# Estimates from a network trained on simulations

We ran ML-r2SCAN on Mg$_6$PtRh$_5$ (Immm) and found that its states at the Fermi level is 0.432 per eV per atom.

We ran ML-r2SCAN on CaPtAuMo$_2$ (P2$_1$/m) and found that its states at the Fermi level is 0.527 per eV per atom.

When Y$_4$PAs$_2$Se (P2/m) is calculated with ML-r2SCAN+rVV10, the states at the Fermi level is 0.209 per eV per atom.

We ran ML-r2SCAN on La$_3$Al$_8$Ag$_2$Ir$_2$Pt$_2$ (P4/mmm) and found that its states at the Fermi level is 0.497 per eV per atom.

When La2MgPd3As4 (P-4m2) is calculated with ML-r2SCAN, the states at the Fermi level is 0.346 per eV per atom.

We ran ML-r2SCAN on Mo$_2$FeGe (I4/mmm) and found that its states at the Fermi level is 0.541 per eV per atom.

When ZrPt$_5$As (P4/mmm) is calculated with ML-r2SCAN, the states at the Fermi level is 0.409 per eV per atom.

When Pd$_6$Fe$_5$Ta (Cmmm) is calculated with ML-r2SCAN, the states at the Fermi level is 0.580 per eV per atom.

We ran ML-r2SCAN+rVV10 on MgTi$_{12}$CuSe$_5$S$_5$ (P$\bar{3}$m1) and found that its states at the Fermi level is 0.517 per eV per atom.

When TaNi$_5$Pt$_6$ (Cmmm) is calculated with ML-r2SCAN, the states at the Fermi level is 0.80 per eV per atom.

When Zr$_2$IrAu (Amm2) is calculated with ML-r2SCAN, the states at the Fermi level is 0.574 per eV per atom.

When Ba$_2$MoSe$_4$ (I4/mmm) is calculated with ML-r2SCAN, the states at the Fermi level is 0.300 per eV per atom.

When La$_8$MgZr$_2$ (Immm) is calculated with ML-r2SCAN, the states at the Fermi level is 1.22 per eV per atom.

We ran ML-r2SCAN on Sc$_6$FeAl$_2$ (P$\bar{6}$2m) and found that its states at the Fermi level is 0.697 per eV per atom.

We ran ML-r2SCAN on Ti$_2$Ni$_3$Zn (P6$_3$/mmc) and found that its states at the Fermi level is 0.89 per eV per atom.

We ran ML-r2SCAN+rVV10 on Sr2Ag4Bi3F2 (I4/mmm) and found that its states at the Fermi level is 0.229 per eV per atom.